Estimates for ideal, clean interfaces

Sr(111) on LaB6(111) (calcium hexaboride structure) by ML-estimated r2SCAN+rVV10 (remark: this method has passed no lab check, and failed one on pairs that react) → work of separation (WoS) 1.38 J/m²
K3Bi(0001)/La2O2S(0001) by ML-estimated r2SCAN+rVV10 → work of interfacial separation 0.29 J/m²
Zn(0001) on TiO2-ended SrTiO3(001) (cubic perovskite structure) by ML-estimated r2SCAN+rVV10 (remark: this method failed a lab check: a work of adhesion's change between two substrates) → work of separation (WoS) 0.69 J/m²
V3Sn(100)/Os(0001) by ML-estimated r2SCAN+rVV10 → work of interfacial separation 4.67 J/m²
I4/mcm W2B(001) on Pa-3 CuS2(110) by ML-estimated r2SCAN+rVV10 → work of interfacial separation 4.21 J/m²
Pnma SrNbO3(010) on I4/mmm Ba2ZrO4(001) by ML-estimated r2SCAN+rVV10 (remark: this method failed a lab check: work of separation) → work of interfacial separation 2.93 J/m²
RuAl(100)/PdP2O6(010) by ML-estimated r2SCAN+rVV10 (remark: this method failed a lab check: work of separation) → work of interfacial separation 1.77 J/m²
Pnma GeSe(100) on I4/mmm Tb2O2Te(101) by ML-estimated r2SCAN+rVV10 → work of interfacial separation 0.66 J/m²
Nb3Ge(100)/GaAs(100) by ML-estimated r2SCAN+rVV10 (remark: this method failed a lab check: work of separation) → work of interfacial separation 2.74 J/m²
Pd4Se(001)/LiBr(100) by ML-estimated r2SCAN+rVV10 (remark: this method failed a lab check: work of separation) → work of interfacial separation 0.84 J/m²
YMg(111)/MoSi2(001) by ML-estimated r2SCAN+rVV10 → work of interfacial separation 2.84 J/m²
YGa2(0001)/PbSe(111) by ML-estimated r2SCAN+rVV10 (remark: this method failed a lab check: work of separation) → work of interfacial separation 2.15 J/m²
TiSb2(112)/Cs2O(0001) by ML-estimated r2SCAN+rVV10 (remark: this method failed a lab check: work of separation) → work of interfacial separation 0.5 J/m²
TaC(100)/HfSi(110) by ML-estimated r2SCAN+rVV10 → work of interfacial separation 2.02 J/m²
Al(111)/TiO2(101) (I41/amd) by ML-estimated r2SCAN+rVV10 (remark: this method failed a lab check: work of separation) → work of interfacial separation 0.95 J/m²
Bi2SiO5(100)/Na2O(110) by ML-estimated r2SCAN+rVV10 → work of interfacial separation 1.68 J/m²